# Properties predicted by machine learning

Sr2Hf3O8 (space group C2/m) by ML-r²SCAN => ⟨ħω_LO⟩ 67.8 meV
Ag2TeO4 (space group C2/m) by ML-r²SCAN => atomic volume 13.5 Å³ per atom
Cu2CdGeS4 (space group Pmn21) by ML-HSE06+D3 => bandgap calculated with spin–orbit coupling (SOC) 1.77 eV
La2RuAgIn (space group P2_1/m) by ML-r²SCAN => Im ε_inter at ħω = 0.75 eV 48.5
BaZnTi2N4 (space group R3) by ML-r²SCAN => Poisson's ratio ν 0.323
BaTiF6(001) slab (space group P-1) by ML-r²SCAN => mean in-plane tensile surface stress 0.68 N/m
Sr6Li6Cr5Ge6O29 (space group C2/m) by ML-HSE => net magnetization 0.001 μB/atom
PrNi5Sn (space group P6_3/mmc) by ML-r²SCAN => ρλ 16.7 ×10⁻¹⁶ Ω m²